Estimates for ideal, clean interfaces

ML-estimated r2SCAN+rVV10 predicts that a film of WC(101̄0) on LaMg₃(110) has a work of separation of 3.27 J/m². ML-estimated r2SCAN+rVV10 predicts that I4/mcm Cr5B3(112) on Pnma YCuS2(100) (remark: this method failed a lab check: work of separation) has a work of separation of 2.5 J/m². ML-estimated r2SCAN+rVV10 predicts that a film of cubic La(111) on MgSe(100) (remark: this method failed a lab check: work of separation) has a work of separation of 1.17 J/m². ML-estimated r2SCAN+rVV10 predicts that a film of LiPb(101̄1) on ThO₂(111) (remark: this method failed a lab check: work of separation) has a work of separation of 0.96 J/m². ML-estimated r2SCAN+rVV10 predicts that a film of Ti₂GaN(0001) on YPd₃(110) has a work of separation of 4.5 J/m². ML-estimated r2SCAN+rVV10 gives Os(0001)/quartz-type SiO₂(0001) (remark: this method failed a lab check: a work of adhesion's change between two substrates) a work of separation of 0.39 J/m². ML-estimated r2SCAN+rVV10 gives a film of WB(001) on MoC(101̄0) a work of separation of 4.92 J/m². ML-estimated r2SCAN+rVV10 gives F-43m VFeSb(110) on P213 ZrOS(110) a work of separation of 2.1 J/m². ML-estimated r2SCAN+rVV10 predicts that a film of MgTe₂(110) on SnO₂(110) has a work of separation of 1.55 J/m². ML-estimated r2SCAN+rVV10 predicts that a film of VRh₃(111) on LiO(0001) (remark: this method failed a lab check: work of separation) has a work of separation of 1.1 J/m². ML-estimated r2SCAN+rVV10 predicts that Sr(001) on ZrSi2(001) (C49 structure) (remark: this method has passed no lab check, and failed one on pairs that react) has a work of separation of 1.52 J/m². ML-estimated r2SCAN+rVV10 predicts that a film of Ti₂AlN(0001) on Ti₅Al₂C₃(0001) has a work of separation of 4.79 J/m². ML-estimated r2SCAN+rVV10 gives a film of Pd(110) on NaBr(100) (remark: this method failed a lab check: work of separation) a work of separation of 0.72 J/m². ML-estimated r2SCAN+rVV10 gives a film of Mo(110) on TeO₃(011̄2) (remark: this method failed a lab check: work of separation) a work of separation of 6.79 J/m². ML-estimated r2SCAN+rVV10 gives a film of BaMg₂As₂(101̄1) on YAlO₃(001) a work of separation of 1.11 J/m². ML-estimated r2SCAN+rVV10 gives P42/mnm IrO2(100) on P-43m Cu3TaSe4(110) (remark: this method failed a lab check: work of separation) a work of separation of 1.37 J/m². ML-estimated r2SCAN+rVV10 predicts that a film of In(001) on ZrTe(101̄0) has a work of separation of 0.62 J/m². ML-estimated r2SCAN+rVV10 predicts that a film of CuAl₂(101) on PrN(100) (remark: this method failed a lab check: work of separation) has a work of separation of 1.56 J/m². ML-estimated r2SCAN+rVV10 predicts that Pm-3m Cu3Au(100) on Fm-3m RbH(100) (remark: this method failed a lab check: work of separation) has a work of separation of 0.98 J/m². ML-estimated r2SCAN+rVV10 gives P-62m TaN(11-20) on Fm-3m ScAs(100) a work of separation of 1.08 J/m². ML-estimated r2SCAN+rVV10 predicts that I4/m Ta4N5(100) on I4/mmm Ba2ZnN2(101) (remark: this method failed a lab check: work of separation) has a work of separation of 2.31 J/m². ML-estimated r2SCAN+rVV10 gives a film of Li₂Te(111) on LaSF(001) a work of separation of 0.5 J/m². ML-estimated r2SCAN+rVV10 gives a film of Bi₂TeO₆(010) on RbLaO₂(101̄4) a work of separation of 1.25 J/m². ML-estimated r2SCAN+rVV10 predicts that a film of Tl(101̄0) on V₂B₃(010) has a work of separation of 2.27 J/m².